Estimated by a model fitted to DFT

The Va_O–Va_O pair in monoclinic ZrO2 was studied in ML-estimated HSE06, where its pairing energy (energy released on pairing) for Va_O^- + Va_O^- → (Va_O–Va_O)^2- equals 0.21 eV.

Within ML-HSE06, C on Si's site next to interstitial Cr in 4H-SiC (P63mc) is found to have a pairing energy (energy released on pairing) for neutral pair from neutral constituents of 1.71 eV.

Within ML-HSE06, an interstitial vanadium atom complexed with an interstitial Cu atom in monoclinic HfO2 is found to have a pairing energy (energy released on pairing) for Cu_i^2+ + vanadium_i^3+ → (Cu_i–vanadium_i)^5+ of -1.02 eV.

Within surrogate HSE06, the C_i–Y_Al pair in sapphire (Al2O3) is found to have a pairing energy (energy released on pairing) for Y_Al^0 + C_i^2+ → (Y_Al–C_i)^2+ of 0.5 eV.